Rh(001)/KCl(110) interface by ML-r2SCAN+rVV10 with HSE06 band edges => electron injection barrier 2.6 eV
Zr(0001)/ScPO4(100) interface by ML-r2SCAN+rVV10 with HSE06 band edges => electron injection barrier 1.7 eV
Cu3Au(111)/Y2O3(110) interface by ML-r2SCAN+rVV10 with HSE06 band edges => electron injection barrier 2.6 eV
Hf(0001)/BaWO4(001) interface by ML-r2SCAN+rVV10 with HSE06 band edges => electron injection barrier 1.4 eV
Cu(001)/BaF2(111) interface by ML-r2SCAN+rVV10 with HSE06 band edges => electron injection barrier 3.3 eV
Sn(100)/corundum-structured In2O3(11−20) interface by ML-r2SCAN+rVV10 with HSE06 band edges => electron injection barrier -0.7 eV
Sc(0001)/SnO2(101) interface by ML-r2SCAN+rVV10 with HSE06 band edges => electron injection barrier -0.3 eV
Pt(111)/KMgF3(110) interface by ML-r2SCAN+rVV10 with HSE06 band edges => electron injection barrier 4.5 eV
Al(111) on LiNbO3(11−20) (lithium niobate structure) by ML-r2SCAN+rVV10 with HSE06 band edges => electron injection barrier 0.6 eV
Pd(111)/BaWO4(101) interface by ML-r2SCAN+rVV10 with HSE06 band edges => electron injection barrier 3.2 eV
Pt3Sn(111)/CaO(110) interface by ML-r2SCAN+rVV10 with HSE06 band edges => electron injection barrier 2.5 eV
Ru(0001)/Ti-terminated CaTiO3(010) interface by ML-r2SCAN+rVV10 with HSE06 band edges => electron injection barrier 0.6 eV
Ru(0001)/Zr-terminated CaZrO3(010) interface by ML-r2SCAN+rVV10 with HSE06 band edges => electron injection barrier 2.4 eV
Zr(0001)/Li2SiO3(100) interface by ML-r2SCAN+rVV10 with HSE06 band edges => electron injection barrier 1.9 eV
Pb(111) on BaF2(110) (fluorite structure) by ML-r2SCAN+rVV10 with HSE06 band edges => electron injection barrier 3.8 eV
In(101)/CdF2(111) interface by ML-r2SCAN+rVV10 with HSE06 band edges => electron injection barrier 0.1 eV
Pb(001)/rutile-structured TiO2(101) interface by ML-r2SCAN+rVV10 with HSE06 band edges => electron injection barrier 0.4 eV
Al(111) on LaPO4(001) (monazite structure) by ML-r2SCAN+rVV10 with HSE06 band edges => electron injection barrier 2.5 eV
Nb(110)/LiYF4(112) interface by ML-r2SCAN+rVV10 with HSE06 band edges => electron injection barrier 3.5 eV
Tl(0001)/YTaO4(−111) interface by ML-r2SCAN+rVV10 with HSE06 band edges => electron injection barrier 1.3 eV
Cu(001)/anatase-structured TiO2(001) interface by ML-r2SCAN+rVV10 with HSE06 band edges => electron injection barrier 0.2 eV
Sn(100)/MgSiN2(100) interface by ML-r2SCAN+rVV10 with HSE06 band edges => electron injection barrier 3.2 eV
Cu(001)/ScPO4(100) interface by ML-r2SCAN+rVV10 with HSE06 band edges => electron injection barrier 2.0 eV
Pt(111)/TiO2-terminated BaTiO3(001) interface by ML-r2SCAN+rVV10 with HSE06 band edges => electron injection barrier 0.5 eV
Li(110) on CaO(001) (rock salt structure) by ML-r2SCAN+rVV10 with HSE06 band edges => electron injection barrier 1.3 eV
V(110)/rutile-structured GeO2(110) interface by ML-r2SCAN+rVV10 with HSE06 band edges => electron injection barrier 0.4 eV
Ti(0001) on BeO(10−10) (wurtzite structure) by ML-r2SCAN+rVV10 with HSE06 band edges => electron injection barrier 4.6 eV
Ir(111)/GaN(10−10) interface by ML-r2SCAN+rVV10 with HSE06 band edges => electron injection barrier 1.7 eV
Ru(0001)/BP(110) interface by ML-r2SCAN+rVV10 with HSE06 band edges => electron injection barrier 1.4 eV
CuZn(110)/LaScO3(100) interface by ML-r2SCAN+rVV10 with HSE06 band edges => electron injection barrier 2.5 eV
La(111) on CaF2(111) (fluorite structure) by ML-r2SCAN+rVV10 with HSE06 band edges => electron injection barrier 2.1 eV
V(110) on BN(110) (zinc blende structure) by ML-r2SCAN+rVV10 with HSE06 band edges => electron injection barrier 3.2 eV